ML-DFT-r2SCAN predicts that C13H18N2O5 (P2_1) has an average linear thermal expansivity at T = 300 K of 23.0 ×10⁻⁶ K⁻¹.
ML-r2SCAN+rVV10 gives In3AlTi2Se10 (Cm) an effective mass (holes) of 0.85 m0.
ML-DFT-r2SCAN gives the a-SiO2–W3Ag interface (remark: a learned potential made the glass) a work of separation with slabs frozen at the interface geometry of 0.78 J/m².
ML-r2SCAN+rVV10 gives CsEuI3 (Pnma) a shear modulus μ of 6.7 GPa.